Surrogate-model predictions

tetragonal Ta$_3$B$_2$(111)/monoclinic Nb$_2$Se(001) by ML-estimated r2SCAN+rVV10 → work of separation 2.88 J/m²
orthorhombic Ba$_3$P$_4$(010)/rhombohedral RbLaO$_2$(0001) by ML-estimated r2SCAN+rVV10 → work of separation 0.25 J/m²
Pbcn Mo2C(101) on I41/amd CaCrO4(100) by ML-estimated r2SCAN+rVV10 (remark: this method failed a lab check: work of separation) → work of separation 2.24 J/m²
TaN(10$\bar{1}$0) (P$\bar{6}$2m)/cubic C(111) by ML-estimated r2SCAN+rVV10 (remark: this method failed a lab check: work of separation) → work of separation 4.98 J/m²